A fitted model's guesses for materials that may not exist (not simulated directly)

When CoSiTa (No. 12) is calculated with ML-r2SCAN, the crystal density is 12 g/cm^3. We ran ML-HSE06 on Be3Mo3W2N10 (C2/c) and found that its reflectance in the transparent region below the gap is 0.27. When AuPd4Pt3 (No. 12) is calculated with ML-r2SCAN, the imaginary part of the dielectric constant due to interband transitions at 0.75 eV is 80. We ran ML-r2SCAN+rVV10 on Cd3GaO14Ta3Ti (No. 166) and found that its magnetic moment is 0.00 Bohr magnetons per atom. When MnN3P3Sc4V (No. 10) is calculated with ML-r2SCAN, the imaginary dielectric function ε_2(633 nm) is 12. When Na2SbO2(PO4) (Pnma) is calculated with ML-r2SCAN, the estimated volume deformation potential of the minimum direct band gap is -4.5 eV. We ran ML-r2SCAN on Ca4IrSn8 (Pmm2) and found that its compressional wave velocity is 3.6 km/s. We ran ML-r2SCAN on Ag2O3Pd (No. 74) and found that its imaginary part of the dielectric constant due to interband transitions at 0.5 eV is 5. When cubic InAs(110) with an orthorhombic SrRuO3(100) overlayer is calculated with ML-r2SCAN+rVV10, the interface dipole is 0.1 eV. When KPaBr6 (P-43m) is calculated with ML-r2SCAN+rVV10, the energy of the next conduction band above the lowest one is 0.0 eV. We ran ML-r2SCAN on ordered Zr0.2Ti0.8Co (No. 123) and found that its imaginary part of the dielectric constant due to interband transitions at 3 eV is 25. We ran ML-r2SCAN on Ag2In2TiS6 (P1) and found that its cohesive energy with SOC is 3.7 eV/atom. We ran ML-r2SCAN+U+rVV10 on Co3CrO8 (No. 12) and found that its rate of change of the band gap with pressure is -17 meV/GPa. When Ir2Mn12Pb6Pt13 (No. 164) is calculated with ML-r2SCAN, the average volume per atom is 18 Å³/atom. We ran ML-r2SCAN shifted to the HSE06 gap on O3PtY (No. 12) and found that its α at 589 nm (direct transitions only) is 0 per μm. When FGaO4PRb (No. 9) is calculated with ML-r2SCAN, the largest shear piezoelectric modulus d is 5 pC/N.